Estimated by a model fitted to DFT

ML-HSE06 run on m-HfO2, Be atom occupying a Hf site paired with Si replacing an O atom finished: binding energy in the neutral charge state = 6.73 eV